Calculated results with some random noise added

## 2H-MoS2 (P63/mmc), N on S's site next to Ti on Mo's site
approximate DFT-HSE06 results
binding energy for neutral defects (> 0 is attractive): 0.07 eV